About these data: all values are estimated by a machine-learned model of the named method and are neither calculated nor measured. Some random noise has been added.

The entry for the NiGa/SiGe(001) heterointerface hosting substitutional tin on the Si site (remark: an idealized interface) records the estimated r²SCAN interface segregation energy as about 0.12 eV.
Going by estimated r²SCAN, the segregation energy per dopant atom for a single fluorine interstitial placed at the a-In0.8Nb0.2O1.7-on-Si(001) interface (remark: an idealized interface; a learned potential made the glass) should be -2.7 eV.
Estimated r²SCAN predicts the segregation energy (minimum dopant energy over interface sites minus its energy within the semiconductor) for the Rh2Ge/SiGe(001) heterointerface hosting titanium at an interstitial site (remark: an idealized interface) to be about -1.51 eV.
Going by estimated r²SCAN, the segregation energy per atom (most stable interface position minus a position inside the semiconductor) for substitutional arsenic at the boundary between Si(001) and a film of NbCrN (remark: an idealized interface) should be -0.6 eV.
Using estimated r²SCAN, we find that the interfacial segregation energy (energy at the preferred interface site, taking the semiconductor interior as zero) for the AuAl2/Si(001) interface with a single gallium atom replacing Si (remark: an idealized interface) is -0.83 eV.
